Estimated by a model fitted to DFT

P63/m Nb3S4(10-10) on F-43m InSb(110) by ML-estimated r²SCAN+rVV10 (remark: this method failed a lab check: work of separation) -> separation work 1.2 J m-2
orthorhombic TiSi(210)/orthorhombic V$_2$MoO$_8$(010) interface by ML-estimated r²SCAN+rVV10 (remark: this method failed a lab check: work of separation) -> separation work 2.1 J m-2